Machine-learning estimates, not calculations

When the ($\mathrm{Se_{O}}$–$\mathrm{Si_{Hf}}$) defect complex in baddeleyite-type hafnia is calculated with surrogate HSE06 (remark: shallow levels aren't counted), the charge-state transition level (0/2−) referenced to the VBM is 5.18 eV.

We ran ML-predicted HSE06 on the ($\mathrm{N_{O}}$–$\mathrm{W_{Ga}}$) defect complex in β-gallium(III) oxide (remark: shallow levels aren't counted) and found that its charge-state transition level (+/0) referenced to the VBM is 2.93 eV.

When S on Ge's site next to interstitial H in zinc-blende SiGe [F-43m] (an ordered alloy) is calculated with estimated HSE06 (remark: shallow levels aren't counted), the charge-state transition level (0/−) referenced to the VBM is 1.05 eV.

When the ($\mathrm{N_{S}}$–$\mathrm{Na_{W}}$) defect complex in 2H-tungsten disulphide is calculated with estimated HSE06 (remark: shallow levels aren't counted), the charge-state transition level (0/−) referenced to the VBM is 0.22 eV.

When the ($\mathrm{B_{W}}$–$\mathrm{P_{Se}}$) defect complex in 2H-tungsten diselenide is calculated with ML-predicted HSE06 (remark: shallow levels aren't counted), the charge-state transition level (−/2−) referenced to the VBM is 0.78 eV.

We ran ML-HSE06 on the ($\mathrm{F_{i}}$–$\mathrm{O_{i}}$) defect complex in 3C-silicon carbide [F$\bar{4}$3m] (remark: shallow levels aren't counted) and found that its charge-state transition level (+/−) referenced to the VBM is 1.05 eV.

When the ($\mathrm{Cu_{i}}$–$\mathrm{Cu_{i}}$) defect complex in low quartz (silicon dioxide) is calculated with surrogate HSE06 (remark: shallow levels aren't counted), the charge-state transition level (2+/0) referenced to the VBM is 4.11 eV.

When the ($\mathrm{Cl_{O}}$–$\mathrm{Vac_{La}}$) defect complex in A-lanthana is calculated with ML-HSE06 (remark: shallow levels aren't counted), the charge-state transition level (0/2−) referenced to the VBM is 1.64 eV.

We ran ML-predicted HSE06 on the ($\mathrm{B_{Ga}}$–$\mathrm{O_{i}}$) defect complex in α-gallium(III) nitride (remark: shallow levels aren't counted) and found that its charge-state transition level (0/2−) referenced to the VBM is 2.9 eV.

We ran surrogate HSE06 on the ($\mathrm{Cl_{O}}$–$\mathrm{Y_{O}}$) defect complex in bixbyite yttria (remark: shallow levels aren't counted) and found that its charge-state transition level (0/−) referenced to the VBM is 5.15 eV.

When the ($\mathrm{Mo_{Sn}}$–$\mathrm{Cu_{i}}$) defect complex in alpha-stannous oxide is calculated with estimated HSE06 (remark: shallow levels aren't counted), the charge-state transition level (3+/2+) referenced to the VBM is 0.13 eV.

We ran ML-estimated HSE06 on the ($\mathrm{Cu_{i}}$–$\mathrm{In_{i}}$) defect complex in bixbyite indium(III) oxide [Ia$\bar{3}$] (remark: shallow levels aren't counted) and found that its charge-state transition level (+/0) referenced to the VBM is 2.55 eV.

We ran ML-estimated HSE06 on the ($\mathrm{Fe_{Al}}$–$\mathrm{Zr_{La}}$) defect complex in rhombohedral perovskite LAO (remark: shallow levels aren't counted) and found that its charge-state transition level (3+/2+) referenced to the VBM is 0.32 eV.

We ran ML-estimated HSE06 on the ($\mathrm{P_{In}}$–$\mathrm{Cu_{i}}$) defect complex in ZB indium(III) phosphide (remark: shallow levels aren't counted) and found that its charge-state transition level (3+/+) referenced to the VBM is 0.39 eV.

We ran ML-estimated HSE06 on the ($\mathrm{B_{Hf}}$–$\mathrm{O_{Hf}}$) defect complex in monoclinic HZO [Pc] (alloy in an ordered configuration) (remark: shallow levels aren't counted) and found that its charge-state transition level (+/0) referenced to the VBM is 1.42 eV.

We ran ML-HSE06 on Mg on Si's site next to Sc on Si's site in β-Si3N4 [P63/m] (remark: shallow levels aren't counted) and found that its charge-state transition level (+/0) referenced to the VBM is 0.29 eV.

We ran ML-predicted HSE06 on the ($\mathrm{Al_{Zr}}$–$\mathrm{Mn_{i}}$) defect complex in monoclinic zirconium dioxide [P2$_{1}$/c] (remark: shallow levels aren't counted) and found that its charge-state transition level (3+/2+) referenced to the VBM is 1.59 eV.

When Ti on Mo's site next to interstitial K in 2H-MoS2 [P63/mmc] is calculated with estimated HSE06 (remark: shallow levels aren't counted), the charge-state transition level (0/−) referenced to the VBM is 0.25 eV.

We ran ML-predicted HSE06 on Te on O's site next to W on Ge's site in rutile GeO2 [P42/mnm] (remark: shallow levels aren't counted) and found that its charge-state transition level (4+/2+) referenced to the VBM is 0.56 eV.

We ran ML-estimated HSE06 on the ($\mathrm{I_{Si}}$–$\mathrm{Vac_{Si}}$) defect complex in diamond cubic silicon [Fd$\bar{3}$m] (remark: shallow levels aren't counted) and found that its charge-state transition level (+/0) referenced to the VBM is 0.82 eV.

We ran ML-HSE06 on the ($\mathrm{Li_{Al}}$–$\mathrm{H_{i}}$) defect complex in α-aluminum oxide (remark: shallow levels aren't counted) and found that its charge-state transition level (+/0) referenced to the VBM is 0.92 eV.

When the ($\mathrm{Cr_{i}}$–$\mathrm{H_{i}}$) defect complex in periclase (magnesia) is calculated with ML-predicted HSE06 (remark: shallow levels aren't counted), the charge-state transition level (2+/+) referenced to the VBM is 3.57 eV.

When the ($\mathrm{Mg_{Al}}$–$\mathrm{Mo_{Al}}$) defect complex in wurtzite aluminum nitride is calculated with estimated HSE06 (remark: shallow levels aren't counted), the charge-state transition level (+/0) referenced to the VBM is 2.42 eV.

When the ($\mathrm{W_{B}}$–$\mathrm{H_{i}}$) defect complex in cubic boron arsenide is calculated with ML-HSE06 (remark: shallow levels aren't counted), the charge-state transition level (2+/+) referenced to the VBM is 0.88 eV.